Estimates, from a fitted model

For each compound: ML-estimated formation enthalpy [eV/atom]; ML-estimated Debye temperature [kelvins]; ML-estimated polycrystalline Young's modulus [GPa]; ML-estimated hardness [GPa]
BaCrS4 | -1.20 222 34.7 1.96
LiIn5S8 | -0.85 257 62 2.59
EuFeSb5 | -0.40 227 85 2.72
Ba3S2Br2 | -2.52 201 45.2 1.14
Lu2YH7O7 | -2.20 400 103 3.87
Ni0.62Zn0.38O | -1.45 541 203 5.8
SbSe | -0.23 191 45.7 1.07
CoAs2.6864Sb0.2336 | -0.26 403 208 8.4